Calculated results with some random noise added

polar orthorhombic HfO2, vacancy of Hf next to interstitial H; approximate HSE06 (remark: the host may rearrange around v_Hf–H_i(+2); a lower state of v_Hf–H_i(+2) may be missing; v_Hf(0) can rearrange into a lower defect; the host may rearrange around v_Hf(0); v_Hf can rearrange into a lower defect); binding energy (Fermi level at the host's own trapped hole's level) 1.63 eV
4H-SiC, H interstitial immediately neighbouring an interstitial H atom; approximate HSE06; energy lowering upon pairing, H_i(-1) + H_i(-1) → H_i–H_i(-2) -0.11 eV